Calculated results with some random noise added

{"formula": "ferroelectric orthorhombic hafnium oxide", "case": "magnesium atom occupying a hafnium lattice site neighboring an yttrium atom occupying a hafnium lattice site (Mg_Hf–Y_Hf)", "xc": "approximate hybrid DFT (HSE06)", "(-/3-) thermodynamic transition level above the valence band edge [eV]": 1.39}